Machine-learning estimates, not calculations

## sinoite (Si2N2O), (Be_Si + Fe_Si) complex
ML-HSE results
remark: shallow levels aren't counted
(4−/3−) charge transition level above the VBM: 5.6 eV

## beta-Ga2O3, (Nb_Ga + P_Ga) complex
surrogate HSE results
remark: shallow levels aren't counted
(3+/4+) charge transition level above the VBM: 2.25 eV

## rutile TiO2 (space group P4_2/mnm), (Ga_Ti + Re_Ti) complex
ML-predicted HSE results
remark: shallow levels aren't counted
(−/0) charge transition level above the VBM: 2.94 eV

## tungstenite (WS2) (space group P6_3/mmc), (Sb_W + Y_W) complex
ML-predicted HSE results
remark: shallow levels aren't counted
(−/0) charge transition level above the VBM: 0.19 eV

## InGaZnO4 (space group P2/m), Al on Zn's site next to Na on Zn's site, an ordered alloy
ML-HSE results
remark: shallow levels aren't counted
(0/+) charge transition level above the VBM: 0.1 eV

## α-Al2O3 (space group R-3c), (La_Al + F_i) complex
ML-estimated HSE results
remark: shallow levels aren't counted
(+/2+) charge transition level above the VBM: 0.35 eV

## hexagonal GaN, (As_N + Ni_i) complex
ML-HSE results
remark: shallow levels aren't counted
(0/+) charge transition level above the VBM: 1.89 eV

## MgO (space group Fm-3m), (N_O + Cu_i) complex
estimated HSE results
remark: shallow levels aren't counted
(2+/3+) charge transition level above the VBM: 0.25 eV

## o-HfO2 (space group Pca2_1), (Be_Hf + O_i) complex
ML-predicted HSE results
remark: shallow levels aren't counted
(0/+) charge transition level above the VBM: 1 eV

## ZB GaAs, (Cu_Ga + Mg_Ga) complex
ML-HSE results
remark: shallow levels aren't counted
(−/0) charge transition level above the VBM: 0.09 eV

## c-BN, (Fe_i + H_i) complex
ML-predicted HSE results
remark: shallow levels aren't counted
(+/2+) charge transition level above the VBM: 2.24 eV

## 2H-WSe2 (space group P63/mmc), Cd on W's site next to interstitial C
ML-estimated HSE results
remark: shallow levels aren't counted
(0/+) charge transition level above the VBM: 0.06 eV